# Learned estimates of DFT results for real and hypothetical materials

Pd5In3 on GaP(001) / ML-r²SCAN / interfacial energy σ 0.89 J/m²
trigonal Ga<sub>2</sub>Mg<sub>2</sub>S<sub>5</sub> [#164] / ML-r²SCAN / average electron effective mass 0.251 m₀
tetragonal NbYO<sub>4</sub> [#141], Nb on the Y site / ML-HSE06 (remark: further charges may be stable) / (+1/0) thermodynamic transition level above the valence band edge 4.17 eV
Al(111) on LiTaO3(10−10) (lithium niobate structure) / ML-r²SCAN+rVV10 with HSE06 band edges / n-type Schottky barrier height 0.71 eV
orthorhombic MoLa<sub>15</sub>O<sub>16</sub>C<sub>4</sub>S<sub>8</sub> [#25] / ML-r²SCAN / formation energy per atom -2.87 eV per atom
Fm-3m InTe(110) on F-43m ZnS(110) / ML-r²SCAN+rVV10 with HSE06 band edges (remark: this method failed a lab check) / n-type Schottky barrier height 1.57 eV
cubic Pt<sub>4</sub>VZr<sub>3</sub>Si<sub>4</sub> [#215] / ML-r²SCAN / modulus of rigidity 71 GPa
amorphous Mg36S30W20Al14 oxide / ML-r²SCAN+rVV10 (remark: a learned potential made the glass) / modulus of elasticity in tension 59 GPa